Estimates, from a fitted model

Table. ML-estimated incompressibility [gigapascals].
Au2Ca3Si3O12 (Ia-3d): 131
MnH4: 46.4
Nb2Sr4O9: 98
CaNaF3: 57
AlTi6SiN4: 207
Pd0.4Au3.6: 172
Be3Al1.9Fe0.1Si6O18 (P6/mcc): 176
HfNi5O10Y2 (Pnma): 173